Estimates for ideal, clean interfaces

Task: estimate the ML-estimated r2SCAN+rVV10 result for Fm-3m LaN(100) on Fm-3m SrS(100).
Answer: work of separation 0.5 J m-2

Q: What does ML-estimated r2SCAN+rVV10 give for the Mo(110)/Sn-terminated SrSnO$_{3}$(010) interface (remark: this method failed a lab check: a work of adhesion's change between two substrates)?
A: The work of separation is 3.01 J m-2.

Q: What does ML-estimated r2SCAN+rVV10 give for the CaPdF$_{6}$(10$\bar{1}$1)/cubic C(100) interface?
A: The work of separation is 0.55 J m-2.

Q: What does ML-estimated r2SCAN+rVV10 give for the ScS(100)/Pt$_{5}$Se$_{4}$(001) interface?
A: The work of separation is 1.67 J m-2.

Task: estimate the ML-estimated r2SCAN+rVV10 result for the HgCdO$_{2}$(11$\bar{1}$)/HgCdTe$_{2}$(100) [zincblende (110)] interface.
Answer: work of separation 0.73 J m-2

Q: What does ML-estimated r2SCAN+rVV10 give for Co(0001) on NiGe(210) (MnP structure) (remark: this method has passed no lab check, and failed one on pairs that react)?
A: The work of separation is 2.85 J m-2.

Q: What does ML-estimated r2SCAN+rVV10 give for Fm-3m Pt(110) on Pm-3n W(110)?
A: The work of separation is 6.01 J m-2.

Task: estimate the ML-estimated r2SCAN+rVV10 result for Mo(110) on Y-ended YB2(0001) (aluminium diboride structure) (remark: this method has passed no lab check, and failed one on pairs that react).
Answer: work of separation 3.19 J m-2